Estimated by a model fitted to DFT

Pbcn W2C(010) on Fm-3m Ca(111) by estimated r²SCAN+rVV10 -> interfacial work of separation 3.04 J/m²
I4/mmm MoSi2(101) on Cmcm FeAl6(100) by estimated r²SCAN+rVV10 -> interfacial work of separation 2.71 J/m²
TiAl3(001) (I4/mmm) with a TiC(100) (Fm-3m) overlayer by estimated r²SCAN+rVV10 -> interfacial work of separation 2.91 J/m²
LaSe(100) (Fm-3m) with a Co2MnSi(110) (Fm-3m) overlayer by estimated r²SCAN+rVV10 -> interfacial work of separation 2.01 J/m²